| Formula | Theory | Valence offset (film less substrate) [eV] |
|---|---|---|
| P4$_2$/mnm SnO$_2$(100) deposited on P-3m1 MgAl$_2$C$_2$(0001) | ML-r2SCAN+rVV10 with HSE06 band edges | -3.0 |
| P-3m1 SrMg$_2$N$_2$(10-11) deposited on P4mm PbTiO$_3$(100) | ML-r2SCAN+rVV10 with HSE06 band edges | 0.9 |